Rough figures, taken from calculations and perturbed at random.

According to approximate hybrid DFT (HSE06), the energy relative to the main interface site (in place of Si, in the interior of Si) for GaP on Si(001) with B incorporated on Si sites at the interface (1.69×10¹⁴ per cm²) equals about 0.30 eV.
What does approximate hybrid DFT (HSE06) give for the energy relative to the main interface site (in place of Si, in the interior of Si0.75Ge0.25) of the Si0.75Ge0.25/Si(110) heterostructure with an interfacial Ge or Si atom replaced by Al (1.19×10¹⁴ per cm²) (remark: the alloy is an ordered stand-in)? about -0.06 eV.
The predicted energy relative to the main interface site (in place of As, in the third atomic layer of GaAs) for O_As or O_P at the In0.5Ga0.5P/GaAs(001) interface (1.56×10¹⁴ per cm²), using approximate DFT (r2SCAN), is 0.6 eV.
System: As in place of Ge or Si at the interface of Si on Si0.75Ge0.25(001) (1.66×10¹⁴ per cm²) (remark: the alloy is an ordered stand-in); functional: approximate DFT (r2SCAN); energy relative to the main interface site (in place of Si, in the first atomic layer of Si0.75Ge0.25): 0.07 eV.
Approximate DFT (r2SCAN) puts the energy relative to the main interface site (in place of Si, in the fifth atomic layer of Si) for the Si0.5Ge0.5/Si(110) heterostructure with an interfacial Ge or Si atom replaced by Al (1.19×10¹⁴ per cm²) (remark: the alloy is an ordered stand-in) at 0.32 eV.
Within approximate DFT (r2SCAN), the energy relative to the main interface site (in place of Ge, in the seventh atomic layer of Ge) for GaAs on Ge(001) with Pb incorporated on Ge sites at the interface (1.55×10¹⁴ per cm²) comes to about 0.28 eV.
Next is P_Ge or P_Si at the Ge/Si0.25Ge0.75(001) heterointerface (1.59×10¹⁴ per cm²) (remark: the alloy is an ordered stand-in), where approximate hybrid DFT (HSE06) puts the energy relative to the main interface site (in place of Ge, in the third atomic layer of Si0.25Ge0.75) at about -0.07 eV.
For the Si0.75Ge0.25/Si(110) heterostructure with an interfacial Ge or Si atom replaced by Pb (1.19×10¹⁴ per cm²) (remark: the alloy is an ordered stand-in), we find the approximate DFT (r2SCAN) energy relative to the main interface site (in place of Si, in the interior of Si) to be 0.01 eV.
Approximate hybrid DFT (HSE06) predicts the energy relative to the main interface site (in place of Ge, in the interior of Si0.5Ge0.5) for the Si0.5Ge0.5/Si(111) heterostructure with an interfacial Ge or Si atom replaced by Se (1.95×10¹⁴ per cm²) (remark: the alloy is an ordered stand-in) to be about 0.04 eV.
The energy relative to the main interface site (in place of Si, in the sixth atomic layer of Si) that approximate DFT (r2SCAN) assigns to the Si0.5Ge0.5/Si(001) heterostructure with an interfacial Ge or Si atom replaced by Te (1.69×10¹⁴ per cm²) (remark: the alloy is an ordered stand-in) is 0.1 eV.
The approximate DFT (r2SCAN) functional places the energy relative to the main interface site (in place of Ga, in the interior of GaN) for Be_Ga or Be_In at the In0.25Ga0.75N/GaN(0001) interface (2.85×10¹⁴ per cm²) at about 0.26 eV.
